Pm-3n Mo3Ge(100) on F-43m BeS(110)
functional: ML-r2SCAN+rVV10
shortest distance across: 2.32 Å

Ag13 Co48 Ge17 in P3, #143
functional: ML-DFT-r2SCAN
magnetisation: 0.764 T

Cs1 F6 Rb1 Sn1 in P2$_{1}$/c, #14
functional: ML-DFT-r2SCAN
distance to the next valence band: 0.000 eV

Al4 Ni1 Pt1 Sr2 in Amm2, #38
functional: ML-DFT-r2SCAN
resistivity times mean free path: 17.9 ×10⁻¹⁶ Ω m²

Bi4 Ge1 Sc5 in I4/m, #87
functional: ML-r2SCAN+rVV10
interband ε2 (5 eV): 8.06

B1 Ir2 La1 Rh1 in P4mm, #99
functional: ML-DFT-r2SCAN
mean interband ε2 from 800 to 2500 nm: 22.4

Al2MnCo9 in P4/mmm
functional: ML-DFT-r2SCAN
density: 7.75 g/cm³

Cs2Bi3(P3O10)(PO4)2 in C2/c
functional: ML-DFT-HSE06
estimated band gap with spin-orbit coupling: 5.00 eV

MnRh5S8 in F-43m
functional: ML-DFT-r2SCAN
elastic constant (C44): 43.3 GPa

Co2 Fe11 Ge1 in Pbam, #55
functional: ML-DFT-r2SCAN
density: 8.10 g/cm³

Sc11 Te16 in P$\bar{4}$m2, #115
functional: ML-r2SCAN+rVV10
cohesive energy with spin-orbit coupling: 4.41 eV/atom

MgAs$_{4}$ (100)/P (010) interface
functional: ML-r2SCAN+rVV10 with HSE06 band edges
conduction offset (film less substrate): 0.70 eV

B1 Ru2 Zn2 in Cmcm, #63
functional: ML-DFT-r2SCAN
sunlight absorbed by an opaque piece: 46.0 %

Ge1 Ti1 in I4$_{1}$md, #109
functional: ML-DFT-r2SCAN
vibrational free energy (298 K): -3 meV/atom

C2 Ni1 W1 in P6$_{3}$/mmc, #194
functional: ML-DFT-r2SCAN
size of the spin polarisation at Fermi level: 2.1 %

As4 In3 Ir3 in Im$\bar{3}$m, #229
functional: ML-r2SCAN+rVV10
sunlight absorbed by an opaque piece: 51.6 %

Mo7 O24 W1 in P2$_{1}$2$_{1}$2$_{1}$, #19, T/K = 300
functional: ML-DFT-r2SCAN
lattice thermal diffusivity: 1.15 mm²/s

As1 Cr1 O3 in C2/c, #15
functional: ML-r2SCAN+U
elastic constant (C11): 190 GPa

Ba12Sb5As2BrCl2 in P2/m
functional: ML-r2SCAN+rVV10 shifted to the HSE06 gap
onset of direct absorption at 1 per μm: 1.41 eV

MoSe$_{3}$ (molybdenum triselenide) in P6$_{3}$cm, #185
functional: ML-r2SCAN shifted to the HSE06 gap
direct absorption at 589 nm: 18.1 per μm

LaY3O6 in Ia-3, interstitial P
functional: ML-r2SCAN, against HSE06's band edges
defect's deepest level, from the nearer band edge: 2.54 eV

Al12 Ni12 Sc1 Zr4 in P$\bar{6}$m2, #187
functional: ML-DFT-r2SCAN
interband ε2 (3 eV): 14.7

YAlUO6 in P-31c, at 300 K
functional: ML-DFT-r2SCAN
lattice thermal conductivity (c): 6.3 W/(m K)

Ga1 Pd1 Rh25 Sn3 in I4/mmm, #139
functional: ML-DFT-r2SCAN
rms Fermi velocity: 2.68 ×10⁵ m/s